Machine-learning estimates, not calculations

| crystal | functional | remark | work of separation [J m-2] |
|---|---|---|---|
| TeO2(100) with a BaTiF6(01-12) overlayer | ML-estimated r2SCAN+rVV10 | - | 0.5 |
| CaBr2(010) with a MgF2(110) overlayer | ML-estimated r2SCAN+rVV10 | - | 0.8 |
| Sc(0001)/TiO2-terminated BaTiO3(001) (cubic perovskite type) | ML-estimated r2SCAN+rVV10 | this method failed a lab check: a work of adhesion's change between two substrates | 3.2 |
| R-3c LaCuO3(10-14) on Fm-3m CoSi2(110) | ML-estimated r2SCAN+rVV10 | - | 4 |